Values estimated by a neural network for possibly hypothetical materials (not calculations)

With an ML model of the study of adsorption in HSE06 (starting from r²SCAN's structures), we obtain for the (310) monoclinic Ba2P2Pt surface (#12) an adsorption energy of Cl by HSE06 of -1.95 eV.
With ML-r²SCAN+rVV10, we obtain for amorphous zirconium niobium oxide (Nb/(Zr+Nb) = 0.18) (remark: a learned potential made the glass) a formation energy of -3.50 eV/atom.
With ML-r²SCAN, quasi-harmonic to first order, we obtain for trigonal Al3ScSe6 (#163) a mean linear thermal expansion at 300 K by r2SCAN of 12.6 10⁻⁶/K.
With ML-r²SCAN+rVV10, we obtain for bilayer V2AgS4 (remark: this method failed a lab check) a work of separation of 0.438 J/m².
With ML-DFT-HSE06, we obtain for monoclinic CuLiO2 (#12) a predicted band gap of 2.20 eV.
With ML-DFT-r2SCAN, we obtain for strontium in rhodium at 850 K a free energy of segregation to grain boundaries of -1.80 eV.
Calculations on amorphous Ti68Si16In16 oxide with ML-DFT-r2SCAN (remark: a learned potential made the glass) yield a static dielectric constant of 20.7.
Calculations on a CaNb2O6 (110)/KAuO2 (011) stack with ML-r²SCAN+rVV10 with HSE06 band edges yield a valence offset (film less substrate) of -1.16 eV.
Calculations on La2ScPt3Ge4 (P-4m2) with ML-DFT-r2SCAN yield a bulk modulus of 118 GPa.
Calculations on Hf (0001) on top of GeO2 (100) (rutile structure) with ML-r²SCAN+rVV10 (remark: this method failed a lab check) yield a work of separation of 4.66 J/m².
With ML-r²SCAN+rVV10, we obtain for amorphous Mg-P-O-N (cation ratio Mg:P = 90:10, N/(N+O) = 0.16) (remark: a learned potential made the glass) a density of 2.91 g/cm³.
With ML-DD-RSH-CAM, we obtain for Nd on K's site in K3(CO3)F (R-3c) (remark: further charges may be stable; 4f levels left out) a transition level above valence band (0/-1) of 8.33 eV.
With ML-r²SCAN+rVV10, we obtain for the (11-20) rhombohedral AlAsFeN surface (#160) a surface energy of 1.27 J/m2.
Calculations on monoclinic At6RaSn2 (#12) with ML-r²SCAN+rVV10 yield a hole mass of 0.82 m_e.
Calculations on Zn4Se3S (Pmn21) with ML-r²SCAN+rVV10 yield a mean lattice thermal conductivity with one isotope of each element at 300 K by the Boltzmann equation in r2SCAN of 16.0 W/(m K).
With ML-DFT-r2SCAN, we obtain for a single Ir ↔ Mg site swap in hexagonal IrMgPr (#189) (charge: 0) an energy to exchange two nearby atoms of 2.13 eV.